Machine-learning estimates, not calculations

- monoclinic HfO2, As on the Hf sublattice immediately neighbouring interstitial Li: ML-HSE06 neutral complex dissociation energy 3.12 eV
- 4H-SiC, In_Si-H_i complex: estimated HSE06 binding energy at E_F = mid-gap 1.19 eV
- monoclinic ZrO2, extra Cr atom between lattice sites directly beside the V_Zr defect: estimated HSE06 binding energy (attraction positive) for v_Zr(-1) + Cr_i(+2) → v_Zr–Cr_i(+1) 3.98 eV
- HfZrO4 (Pc), Ge on the Zr site paired with a Li_i interstitial, an ordered alloy: ML-predicted HSE06 binding energy (positive if they attract) (between neutral defects) 1.39 eV
- alpha-GaN, La on Ga's site next to interstitial F: ML-predicted HSE06 binding energy (attraction positive) for La_Ga(0) + F_i(0) → La_Ga–F_i(0) 0.85 eV
- diamond (C), Pt occupying one C site paired with the Mg-on-C substitution at nearest-neighbour distance: ML-estimated HSE06 binding energy of the complex formed via Mg_C(+1) + Pt_C(+1) → Mg_C–Pt_C(+2) 5.22 eV
- β-Ga2O3, F on O's site next to Sr on Ga's site: estimated HSE06 binding energy at E_F = the conduction band's bottom 0.94 eV
- zinc-blende GaAs (F-43m), Se at an As site beside F at an As site: ML-estimated HSE06 (remark: shallow levels aren't counted) transition level above valence band (+3/+1) 0.33 eV
- rutile germanium(IV) oxide, interstitial vanadium diffusion, q = +2: surrogate r2SCAN meta-GGA migration barrier 1.25 eV
- α-quartz SiO2, nearest-neighbor pair of an extra, interstitial potassium atom and substitutional iron on the silicon sublattice: ML-predicted HSE06 (remark: shallow levels aren't counted) transition level above valence band (+1/0) 1.32 eV